Output of a DFT surrogate for real and hypothetical materials (not calculations):

At the ML-DFT (r2SCAN) level, tetragonal Pt₈In₃Zn₉Be₁₂La₆ (I4mm) shows a reflectance (λ = 633 nm) of 61.3 %.
According to ML-r2SCAN+rVV10, tetragonal Bi₄Au₃AgBa₂ (P4̄m2) has a reflectance (λ = 633 nm) of 49.2 %.
According to ML-DFT (r2SCAN), Sc2Pd3Fe4Si (P-4m2) has a reflectance (λ = 633 nm) of 58.1 %.
According to ML-DFT (r2SCAN), tetragonal MgAl₄Zn₃Ba₂ (P4̄m2) has a reflectance (λ = 633 nm) of 53.8 %.
According to ML-DFT (r2SCAN), CrW4Mo3 (Pmmm) has a reflectance (λ = 633 nm) of 57.8 %.
At the ML-DFT (r2SCAN) level, tetragonal ClGa₂Al₉ (P4/mmm) shows a reflectance (λ = 633 nm) of 84.0 %.
At the ML-DFT (r2SCAN) level, tetragonal PdMg₄Y₅ (P4/mmm) shows a reflectance (λ = 633 nm) of 53.3 %.
At the ML-DFT (r2SCAN) level, monoclinic W₆Ru₃Ti₂Ta₂ (C2/m) shows a reflectance (λ = 633 nm) of 60.0 %.
According to ML-DFT (r2SCAN), trigonal Au₃Cu₁₅Fe₆Ta₈Y₆ (P3) has a reflectance (λ = 633 nm) of 56.3 %.
At the ML-DFT (r2SCAN) level, hexagonal Ga₁₃Au₉Ca₄ (P6̄m2) shows a reflectance (λ = 633 nm) of 67.4 %.
According to ML-DFT (r2SCAN), tetragonal PtMo₂VN (P4/mmm) has a reflectance (λ = 633 nm) of 62.3 %.
At the ML-DFT (r2SCAN) level, MgPdLa (Cm) shows a reflectance (λ = 633 nm) of 59.4 %.
At the ML-DFT (r2SCAN) level, rhombohedral Zn₂W₂Ca₃Ge₄ (R3m) shows a reflectance (λ = 633 nm) of 46.6 %.
According to ML-DFT (r2SCAN), monoclinic HoY₅Se₄ (C2/m) has a reflectance (λ = 633 nm) of 54.8 %.
At the ML-DFT (r2SCAN) level, orthorhombic GaIn₂Fe₄ (Immm) shows a reflectance (λ = 633 nm) of 55.8 %.
At the ML-DFT (r2SCAN) level, trigonal Nb₆CRu₂ (P3̄1m) shows a reflectance (λ = 633 nm) of 61.6 %.
At the ML-DFT (r2SCAN) level, hexagonal ZnZr₆As₂ (P6̄2m) shows a reflectance (λ = 633 nm) of 57.9 %.
According to ML-DFT (r2SCAN), hexagonal Sc₁₀As₃P₃ (P6̄2m) has a reflectance (λ = 633 nm) of 40.5 %.
At the ML-DFT (r2SCAN) level, trigonal Ag₁₀Ga₄LaBa₃ (P3̄1m) shows a reflectance (λ = 633 nm) of 61.8 %.
According to ML-DFT (r2SCAN), tetragonal Zn₂Pt₄ScGe (P4/mmm) has a reflectance (λ = 633 nm) of 53.4 %.
At the ML-DFT (r2SCAN) level, tetragonal RhAu₆Mn (P4/mmm) shows a reflectance (λ = 633 nm) of 62.4 %.
According to ML-DFT (r2SCAN), tetragonal PdNi₂Co (P4/mmm) has a reflectance (λ = 633 nm) of 70.9 %.
At the ML-DFT (r2SCAN) level, BaCu2As5 (Immm) shows a reflectance (λ = 633 nm) of 53.8 %.
At the ML-DFT (r2SCAN) level, cubic Ni₇Cu₁₆Al₇Mg₆Yb₂ (Fm3̄m) shows a reflectance (λ = 633 nm) of 66.8 %.
According to ML-DFT (r2SCAN), tetragonal HgRh₅P (P4/mmm) has a reflectance (λ = 633 nm) of 62.7 %.
According to ML-DFT (r2SCAN), monoclinic CaAl₂Cu₈GeAu₃ (C2/m) has a reflectance (λ = 633 nm) of 69.5 %.
At the ML-r2SCAN+rVV10 level, monoclinic GaMg₂SbP (P2₁/m) shows a reflectance (λ = 633 nm) of 38.3 %.
According to ML-DFT (r2SCAN), orthorhombic Y₁₄Al₃Ag₄B₄₂Ir₇ (Pbam) has a reflectance (λ = 633 nm) of 46.1 %.
According to ML-DFT (r2SCAN), orthorhombic AuRhB (Fddd) has a reflectance (λ = 633 nm) of 51.8 %.
At the ML-DFT (r2SCAN) level, Y2IrCo (P4/mmm) shows a reflectance (λ = 633 nm) of 51.2 %.
According to ML-DFT (r2SCAN), orthorhombic Y₂GeIn₂ (Immm) has a reflectance (λ = 633 nm) of 51.2 %.
According to ML-DFT (r2SCAN), rhombohedral Rh₈Zr₃Sc (R3m) has a reflectance (λ = 633 nm) of 67.0 %.